CsCaRuCl6 (P312) / ML-r²SCAN+rVV10 / hole effective mass 16.1 m_e
Hg0.375Cd0.625Se0.5625Te0.4375/Mg0.5625Cd0.4375Te heterojunction grown on CdTe(001) / ML-HSE06+SOC (remark: this method failed a lab check) / valence band lineup (Hg0.375Cd0.625Se0.5625Te0.4375 measured from Cd0.4375Mg0.5625Te) 0.36 eV
rhombohedral F8 Ni3 Zn1 (R-3, rhombohedral) / ML-r²SCAN+U / hole effective mass 9.4 m_e
monoclinic Hg8 Mg7 O16 Zn1 (C2/m, monoclinic) / ML-r²SCAN and r²SCAN+rVV10 / static relative permittivity 9.2
Rb4La2(P2S6)3 (P-1), O on S's site, in the growth that favours it most / ML-r²SCAN+rVV10 with HSE06 band edges (remark: further charges may be stable) / defect formation enthalpy with the Fermi energy at midgap 0.30 eV
monoclinic Ag3 Ga22 (C2/m, monoclinic) / ML-r2SCAN meta-GGA / ωp 6.02 eV
hexagonal Ba1 H8 O4 Sr7 (P63cm, hexagonal) / ML-r2SCAN meta-GGA / conduction-band effective mass 1.65 m_e
TaS2(0001)/PbS(100) stack / ML-r²SCAN+rVV10 with HSE06 band edges (remark: this method failed a lab check) / n-SBH 0.66 eV
monolayer BiOI on NiSi2(110) / ML-r²SCAN+rVV10 / unrelaxed work of separation W_sep 0.29 J/m2
trigonal F6 Fe1 K1 Sr1 (P312, trigonal) / ML-r2SCAN meta-GGA / conduction-band effective mass 48 m_e
cubic Ca1 S1 (Fm-3m, cubic), Cl_{S} / ML-HSE06 hybrid DFT (remark: further charges may be stable) / (+1/0) donor level above the valence band 3.41 eV
amorphous TeO2–PbO (73 mol% TeO2, 27 mol% PbO) / ML-r²SCAN with HSE06's shift (remark: a learned potential made the glass; this method failed a lab check) / estimated E_Tauc 3.56 eV
triclinic Al3 F17 Ge2 (P1, triclinic) / ML-HSE06 hybrid DFT / estimated VBM–CBM gap 8.08 eV
rhombohedral Li1 Np3 O12 Rb2 (R-3m, rhombohedral), (01-12)-oriented surface / ML-r²SCAN+U+rVV10 / surface energy σ 0.44 J/m2
Ti(0001) on Hf-ended SrHfO3(010) (orthorhombic perovskite structure) / ML-r²SCAN+rVV10 (remark: this method failed a lab check) / work of separation 2.24 J/m2
orthorhombic Ag1 F4 Fr3 (Cmmm, orthorhombic) / ML-r2SCAN meta-GGA / hole effective mass 3.6 m_e
amorphous Nb2O5–Bi2O3–WO3 (86.5 mol% Nb2O5, 5.8 mol% Bi2O3, 7.7 mol% WO3) / ML-r²SCAN+rVV10 (remark: a learned potential made the glass) / density 4.39 g/cc
tetragonal Ge1 Sb2 Ti5 (I4/mcm, tetragonal), (101)-oriented surface / ML-r2SCAN meta-GGA / E_vac − EF 3.89 eV
Sr2CuAu2 (C2/m) / ML-r2SCAN meta-GGA / formation enthalpy -0.58 eV/atom
C3H2F3P3S (P21/c) / ML-r²SCAN+rVV10 / hole effective mass 3.9 m_e
tetragonal Al1 Ga1 Li2 Te4 (I-4, tetragonal), (110)-oriented surface / ML-r2SCAN meta-GGA / IP 5.77 eV
CeMgCu4 (C2/m) / ML-r2SCAN meta-GGA / estimated VBM–CBM gap 0.00 eV
amorphous Co16Ni37Fe26B21 / ML-r2SCAN meta-GGA (remark: a learned potential made the glass) / E_form -0.02 eV/atom
triclinic C12H8O3 (P-1, triclinic) / ML-r2SCAN meta-GGA / hole effective mass 6.8 m_e
trigonal Pb1 S2 (P-3m1, trigonal), O_{S} / ML-DD-RSH-CAM (remark: further charges may be stable) / (0/-1) acceptor level above the valence band 1.43 eV
Ta5Mn4P4 (I4/m), (112) surface / ML-r2SCAN meta-GGA / E_vac − EF 4.01 eV
hexagonal Ag1 Cu1 P2 Sr2 (P-6m2, hexagonal) / ML-r²SCAN+rVV10 / formation enthalpy -0.91 eV/atom
monoclinic C3 N6 Pr2 (C2/m, monoclinic), (101)-oriented surface / ML-r²SCAN+rVV10 (remark: 4f levels left out) / IP 5.47 eV
amorphous HfO2–Nb2O5–Al2O3–ZrO2 (39.7 mol% HfO2, 17.2 mol% Nb2O5, 15.2 mol% Al2O3, 27.8 mol% ZrO2) / ML-r²SCAN+rVV10 (remark: a learned potential made the glass) / Young's modulus (Y) 126 GPa
trigonal N5 Si1 W3 (P321, trigonal), Va_{N} migration, path: the easiest / ML-r²SCAN on a learned potential's paths / diffusion energy barrier 2.80 eV
tetragonal K1 P4 Pd2 (I4/mmm, tetragonal) / ML-r2SCAN meta-GGA / bulk modulus B0 83 GPa
film of Sb2S3(100) on Ba2BiSbO6(01-12) / ML-r²SCAN+rVV10 with HSE06 band edges / valence band lineup (Sb2S3 measured from Ba2BiSbO6) -0.22 eV